These calculated values have been blurred a little, so none is exact

approximate DFT-HSE06 predicts that La on Zr's site next to interstitial H in HfZrO4 (Pc) (an ordered alloy) has a pair binding energy (La_Zr⁰ + Hᵢ⁺ → (La_Zr–Hᵢ)⁺, positive = bound) of -0.16 eV.

approximate DFT-HSE06 predicts that Si on Hf's site next to W on Hf's site in monoclinic HfO2 (P21/c) (remark: some electrons of Si_Hf(-2) may be the host's own) has a pair binding energy (Si_Hf²⁻ + W_Hf⁻ + e⁻ → (Si_Hf–W_Hf)⁴⁻, positive = bound) of -0.54 eV.